Mg2SnTe4 (I-42m, tetragonal)
functional: ML-r2SCAN + SOC
spin-orbit-induced spin splitting in the conduction band: 0 meV

Ba3AlS4Br (Pnma, orthorhombic)
functional: ML-r2SCAN + SOC
spin-orbit-induced spin splitting in the conduction band: 0 meV

C15H11Na2AuN2O (P-1, triclinic)
functional: ML-r2SCAN + SOC
spin-orbit-induced spin splitting in the conduction band: 0 meV

BaYAuTe2S (C2, monoclinic)
functional: ML-r2SCAN + SOC
spin-orbit-induced spin splitting in the conduction band: 3 meV

Ca3Ce2ZrN6 (Pnma, orthorhombic)
functional: ML-r2SCAN + SOC
spin-orbit-induced spin splitting in the conduction band: 0 meV

ordered SrS2.5Se0.5 (C2/m, monoclinic)
functional: ML-r2SCAN + SOC
spin-orbit-induced spin splitting in the conduction band: 0 meV

C14H18BrF2PO3 (P21)
functional: ML-r2SCAN + SOC
spin-orbit-induced spin splitting in the conduction band: 0 meV

CsRbNaH3 (P2_1, monoclinic)
functional: ML-r2SCAN + SOC
spin-orbit-induced spin splitting in the conduction band: 0 meV

Tl2PaSI5 (I4mm, tetragonal)
functional: ML-r2SCAN + SOC
spin-orbit-induced spin splitting in the conduction band: 2 meV

H22Pt2C23Br4N6 (P2, monoclinic)
functional: ML-r2SCAN + SOC
spin-orbit-induced spin splitting in the conduction band: 1 meV

Ba5ScTe2Ir2Se2O9 (P2_1, monoclinic)
functional: ML-r2SCAN + SOC
spin-orbit-induced spin splitting in the conduction band: 4 meV

LiTlO2 (I4_1/amd, tetragonal)
functional: ML-r2SCAN + SOC
spin-orbit-induced spin splitting in the conduction band: 0 meV

Rb3ScV2O8 (P-3m1, trigonal)
functional: ML-r2SCAN + SOC
spin-orbit-induced spin splitting in the conduction band: 0 meV

C12H19BiPb2Br2 (P-1, triclinic)
functional: ML-r2SCAN + SOC
spin-orbit-induced spin splitting in the conduction band: 0 meV

ScSnSe3 (P2_1/c, monoclinic)
functional: ML-r2SCAN + SOC
spin-orbit-induced spin splitting in the conduction band: 0 meV

C16H9NO2S (P-1, triclinic)
functional: ML-r2SCAN + SOC
spin-orbit-induced spin splitting in the conduction band: 0 meV

In2TaPt3Sb3 (Cc, monoclinic)
functional: ML-r2SCAN + SOC
spin-orbit-induced spin splitting in the conduction band: 13 meV

ThAg2P2 (P-3m1, trigonal)
functional: ML-r2SCAN + SOC
spin-orbit-induced spin splitting in the conduction band: 0 meV

Rb2ZrSeS2 (P2_1/m, monoclinic)
functional: ML-r2SCAN + SOC
spin-orbit-induced spin splitting in the conduction band: 0 meV

Cs2TlAs (P2_1/m, monoclinic)
functional: ML-r2SCAN + SOC
spin-orbit-induced spin splitting in the conduction band: 0 meV

KSb(NO3)H3 (Pbca, orthorhombic)
functional: ML-r2SCAN + SOC
spin-orbit-induced spin splitting in the conduction band: 0 meV

Li4V2Sn3O4F16 (P-1, triclinic)
functional: ML-r2SCAN + SOC
spin-orbit-induced spin splitting in the conduction band: 0 meV

CuAl2Se3I (Cm)
functional: ML-r2SCAN + SOC
spin-orbit-induced spin splitting in the conduction band: 0 meV

MgScON (P4/mmm, tetragonal)
functional: ML-r2SCAN + SOC
spin-orbit-induced spin splitting in the conduction band: 0 meV